Estimates from a network trained on simulations for known or invented materials (not calculations).

a-Al₀.₅₁Si₀.₄₉O₀.₈₇₃N₀.₅₈₂ was studied in ML-DFT (r2SCAN) (remark: a learned potential made the glass), where its formation energy equals -2.20 eV/atom.
Within ML-DFT (r2SCAN), amorphous Si58Ti42 oxide (remark: a learned potential made the glass) is found to have a formation energy of -2.94 eV/atom.